| compound | theory | remark | electron barrier [eV] |
|---|---|---|---|
| 4H-SiC(0001) with a Mo3Si overlayer | ML-r²SCAN with HSE06 band edges | this method failed a lab check | 1.18 |
| GaAs(110) with an IrSi overlayer | ML-r²SCAN with HSE06 band edges | this method failed a lab check | 0.68 |
| AlN(10-10) with an ErPt2 overlayer | ML-r²SCAN with HSE06 band edges | this method failed a lab check; 4f levels left out | 3.08 |
| IrSn2 on O-terminated diamond(001) | ML-r²SCAN with HSE06 band edges | this method failed a lab check | 3.02 |